ML estimates for materials that may not exist

We ran ML-DFT (r2SCAN) on La2Ga3 in Cmcm, No. 63 and found that its plasma frequency ωp is 2.4 eV.
When La4NiFe2 in R-3m is calculated with ML-DFT (r2SCAN), the plasma frequency ωp is 2.4 eV.